Machine-learning estimates, not calculations

P$\bar{3}$1c Ti$_{3}$O(10$\bar{1}$1)/I4/mmm Ba$_{2}$SnO$_{4}$(001) interface by ML-predicted r2SCAN+rVV10 (remark: this method failed a lab check: work of separation) -> work per unit area to separate the interface into two free surfaces 1.76 J/m^2
F-43m ZnS(110) on Pa-3 MgSe2(100) by ML-predicted r2SCAN+rVV10 -> work per unit area to separate the interface into two free surfaces 0.4 J/m^2
Pm$\bar{3}$m SmRh(110)/P4/mbm Nb$_{3}$Si$_{2}$(100) interface by ML-predicted r2SCAN+rVV10 -> work per unit area to separate the interface into two free surfaces 3.24 J/m^2
I4$_{1}$/amd WB(001)/Pm$\bar{3}$m FeCo(110) interface by ML-predicted r2SCAN+rVV10 -> work per unit area to separate the interface into two free surfaces 4.85 J/m^2
Pnma IrGe(011) on P63/mmc BaNiO3(10-10) by ML-predicted r2SCAN+rVV10 (remark: this method failed a lab check: work of separation) -> work per unit area to separate the interface into two free surfaces 1.3 J/m^2
I$\bar{4}$2m V$_{3}$S(101)/Pm$\bar{3}$m Cu$_{3}$Au(111) interface by ML-predicted r2SCAN+rVV10 -> work per unit area to separate the interface into two free surfaces 2.84 J/m^2
I4/mcm Ta$_{2}$Ni(110)/Fd$\bar{3}$m LiGa(111) interface by ML-predicted r2SCAN+rVV10 -> work per unit area to separate the interface into two free surfaces 2.95 J/m^2
In(101) on GeO2(110) (rutile structure) by ML-predicted r2SCAN+rVV10 (remark: this method failed a lab check: a work of adhesion's change between two substrates) -> reversible work per unit area to separate the interface into two free surfaces 0.9 J/m^2
Ni(111)/W-terminated W$_{2}$B(001) interface by ML-predicted r2SCAN+rVV10 (remark: this method has passed no lab check, and failed one on pairs that react) -> reversible work per unit area to separate the interface into two free surfaces 5.45 J/m^2
Pm$\bar{3}$m LiTl(110)/Pm$\bar{3}$n Mo$_{3}$Ge(100) interface by ML-predicted r2SCAN+rVV10 -> work per unit area to separate the interface into two free surfaces 2.26 J/m^2
Pm$\bar{3}$m TbMg(100)/P$\bar{4}$3m Cu$_{3}$VS$_{4}$(100) interface by ML-predicted r2SCAN+rVV10 (remark: this method failed a lab check: work of separation) -> work per unit area to separate the interface into two free surfaces 2.64 J/m^2
Fm$\bar{3}$m InTe(100)/I$\bar{4}$ ZnAl$_{2}$Te$_{4}$(100) interface by ML-predicted r2SCAN+rVV10 (remark: this method failed a lab check: work of separation) -> work per unit area to separate the interface into two free surfaces 0.23 J/m^2